Task: estimate the ML-HSE06 result for CaSnO₃ in #74.
Answer: ε∞ 3.69

Q: What does ML-r2SCAN give for Al₂WN₄ in #7?
A: The r2SCAN high-frequency relative permittivity is 5.36.

Task: estimate the ML-HSE06 result for CaMg₂SbAs in #156.
Answer: ε∞ 8.4

Q: What does ML-r2SCAN give for AgBS₂ in #4?
A: The ε∞ is 6.07.

Q: What does ML-r2SCAN give for CeEr3S6 in P21/m?
A: The r2SCAN high-frequency relative permittivity is 6.35.

Q: What does ML-r2SCAN give for CaTiGeF₂ in #156?
A: The ε∞ is 13.5.

Task: estimate the ML-r2SCAN result for CaB2O4 in Pbcn.
Answer: ε∞ 2.71

Task: estimate the ML-HSE06 result for Ag₃Pt₂IF₁₀ in #1.
Answer: ε∞ 3.34

Q: What does ML-r2SCAN give for GeTeS in #24?
A: The r2SCAN high-frequency relative permittivity is 7.71.

Task: estimate the ML-HSE06 result for Ho₂In₄O₉ in #165.
Answer: ε∞ 3.99

Task: estimate the ML-HSE06 result for MnCoGeO4 in P212121.
Answer: ε∞ 3.87

Q: What does ML-r2SCAN give for Li₂YBiS₄ in #10?
A: The r2SCAN high-frequency relative permittivity is 6.88.